Estimated by a model fitted to DFT

We ran ML-HSE06 on interstitial H next to interstitial Li in HfO2 in Pca21 (remark: shallow levels aren't counted) and found that its trap level Et − Ev (0/−2) is 5.56 eV.